Estimated by a model fitted to DFT

Crystal & Symmetry & Case & Method & Result \\
\hline
wurtzite ZnO & P63mc & S on O's site next to Sr on Zn's site & ML-predicted HSE06 & charge-neutral pair binding energy -0.29 eV \\
α-Al2O3 & - & Zr at a site normally held by Al next to the P-on-Al substitution & ML-predicted HSE06 & binding energy (positive if they attract) (between neutral defects) 1.55 eV \\
HfZrO4 & Pc & one Re atom in place of a host Hf atom in the first coordination shell of Ti occupying one Hf site, an ordered alloy & ML-estimated HSE06 & binding energy (attraction positive) for Re_Hf(-2) + Ti_Hf(-2) → Re_Hf–Ti_Hf(-4) -0.28 eV \\
zinc-blende SiGe & - & interstitial H next to interstitial K, an ordered alloy & ML-estimated HSE06 & fixed-charge binding energy for H_i(-1) + K_i(+1) → H_i–K_i(0) 0.7 eV \\
2H-WS2 & - & nearest-neighbor pair of substitutional Ta on the W sublattice and substitutional Se on the S sublattice & ML-estimated HSE06 & fixed-charge binding energy (q = -1) -0.06 eV \\
4H-silicon carbide & - & defect pair of a vanadium interstitial defect and substitutional As on the Si site & ML-estimated HSE06 & complex binding energy (As$_{Si}^{•}$ + vanadium$_{i}^{••}$ → (As$_{Si}$–vanadium$_{i}$)$^{•••}$, energy released on pairing) -0.91 eV \\
HfO2 & Pca21 & Ta_Hf-Li_i complex & ML-HSE06 & binding energy (positive if they attract) (Ta_Hf(-3) + Li_i(-1) → Ta_Hf–Li_i(-4)) 1.26 eV \\
wurtzite BeO & - & complex of C occupying one O site and the Y_Be substitutional defect at nearest-neighbour separation & ML-predicted HSE06 & binding energy associated with C_O(+4) + Y_Be(+1) → C_O–Y_Be(+5) -1.15 eV \\
wurtzite GaN & - & extra, interstitial Co atom beside S replacing a N atom & ML-HSE06 & neutral binding energy -0.55 eV \\
zinc-blende BAs & - & Re substituting for B next to Zn in place of one B atom & estimated HSE06 & complex binding energy, Re_B(+1) + Zn_B(-1) → Re_B–Zn_B(0) 0.59 eV \\
orthorhombic Si2N2O & - & Be on Si's site next to Mg on Si's site & ML-estimated HSE06 & binding energy of the pair in charge state +1 1.76 eV \\
ZB GaAs & - & Re on Ga's site next to interstitial F & ML-estimated HSE06 & binding energy (positive if they attract) (Re_Ga(+2) + F_i(-1) → Re_Ga–F_i(+1)) 0.77 eV \\
rhombohedral LaAlO3 & R-3c & Nb on La's site next to interstitial Cu & ML-HSE06 & equilibrium binding energy at the conduction band's bottom 1.35 eV \\
litharge-type SnO & - & nearest-neighbor pair of a tantalum atom occupying a tin site and a bromine atom occupying an oxygen site & surrogate HSE06 & binding energy with the Fermi level at the valence band's top -0.27 eV \\
h-BN & P63/mmc & Hf on B's site next to Mg on B's site & ML-estimated HSE06 & energy gain upon Hf_B(0) + Mg_B(-1) → Hf_B–Mg_B(-1) 0.96 eV \\
wurtzite AlN & P63mc & O at an interstitial site with the K interstitial as its nearest neighbour & ML-estimated HSE06 & pair binding energy for a Fermi level at the valence band's top 0.13 eV \\
diamond cubic Si & Fd-3m & complex of Ga on the Si site and a K atom occupying a Si site & ML-estimated HSE06 & defect-pair binding energy for Ga_Si(-1) + K_Si(+2) + h⁺ → Ga_Si–K_Si(+2) 1.67 eV \\
diamond & - & Re at a site normally held by C as a nearest neighbour of one Be atom in place of a host C atom & ML-predicted HSE06 & binding energy when E_F lies at the valence band's top 3.91 eV \\
α-quartz SiO2 & - & one Fe atom in place of a host Si atom with P at a site normally held by O as its nearest neighbour & surrogate HSE06 & stabilization energy of the pair in Fe_Si(0) + P_O(+1) → Fe_Si–P_O(+1) 2.95 eV \\
MgO & Fm-3m & first-neighbour pair formed by an extra Na atom between lattice sites and substitutional P on the O site & ML-estimated HSE06 & binding energy associated with P_O(+5) + Na_i(+1) → P_O–Na_i(+6) -1.33 eV \\
quartz-type GeO2 & - & Zn occupying one Ge site in the first coordination shell of Si occupying one Ge site & estimated HSE06 & binding energy when E_F lies at the conduction band's bottom 0.16 eV \\
bulk 2H-WSe2 & - & complex of C at a Se site and an O atom occupying a Se site & ML-predicted HSE06 & stabilization energy of the pair in C_Se(-2) + O_Se(0) → C_Se–O_Se(-2) 0.01 eV \\
hexagonal La2O3 & P-3m1 & nearest-neighbour pair of the Na_La substitutional defect and one N atom in an interstitial position & ML-HSE06 & association energy for Na_La(0) + N_i(+3) → Na_La–N_i(+3) 2.1 eV \\
crystalline InGaZnO4, with Ga and Zn ordered in rows & - & Ag substituting for Zn as a nearest neighbour of Ga at an interstitial site & ML-HSE06 & binding energy of the neutral pair 3.01 eV \\
cubic Y2O3 & Ia-3 & 1NN complex of a single Hf atom replacing Y with La occupying one Y site & ML-HSE06 & neutral-state association energy 0.16 eV \\
monoclinic ZrO2 & - & one Mg atom in place of a host Zr atom immediately neighbouring an extra C atom between lattice sites & ML-estimated HSE06 & binding energy of the pair in charge state -2 0.76 eV \\
β-Si3N4 & - & nearest-neighbor pair of B on the Si site and As replacing a N atom & ML-estimated HSE06 & stabilization energy of the pair in As_N(+1) + B_Si(-1) → As_N–B_Si(0) 2.01 eV \\
Cu2O & Pn-3m & C on Cu's site next to Y on Cu's site & surrogate HSE06 & complex binding energy, C_Cu(0) + Y_Cu(+1) → C_Cu–Y_Cu(+1) 1.38 eV \\
bixbyite In2O3 & Ia-3 & Ge_In-Co_i complex & ML-estimated HSE06 & binding energy (positive if they attract) (Ge_In(+1) + Co_i(+2) → Ge_In–Co_i(+3)) -0.48 eV \\
fluorite CaF2 & - & Ba_Ca-N_i complex & ML-estimated HSE06 & fixed-charge binding energy for Ba_Ca(0) + N_i(-1) → Ba_Ca–N_i(-1) 0.23 eV \\